Rough figures, taken from calculations and perturbed at random

crystal; case; theory; remark; thermodynamic +2/0 level above the valence band [eV]
4H-SiC; P at a site normally held by C and substitutional As on the Si site side by side; approximate HSE06; "As_Si–P_C(+2) can rearrange into a lower defect; As_Si–P_C(0) can rearrange into a lower defect"; 2.27